Estimates for ideal, clean interfaces

When cubic Pt (111)/cubic YZn (110) is calculated with ML-estimated r2SCAN+rVV10, the interfacial work of separation is 4.7 J/m^2.